Estimated by a model fitted to DFT

When the HfTe2(0001)/CaMg2Sb2(0001) interface is calculated with ML-predicted r2SCAN+rVV10 (remark: this method failed a lab check: work of separation), the work per unit area to separate the interface into two free surfaces is 0.4 J/m2.

When the AlB2(10-11)/KZnF3(110) interface is calculated with ML-predicted r2SCAN+rVV10 (remark: this method failed a lab check: work of separation), the work per unit area to separate the interface into two free surfaces is 1.2 J/m2.

We ran ML-predicted r2SCAN+rVV10 on Pnma FeB(001) on P21/c La2Si2O7(001) (remark: this method failed a lab check: work of separation) and found that its work per unit area to separate the interface into two free surfaces is 1.2 J/m2.

When the Ac2O3(01-11)/TmOI(001) interface is calculated with ML-predicted r2SCAN+rVV10, the work per unit area to separate the interface into two free surfaces is 0.8 J/m2.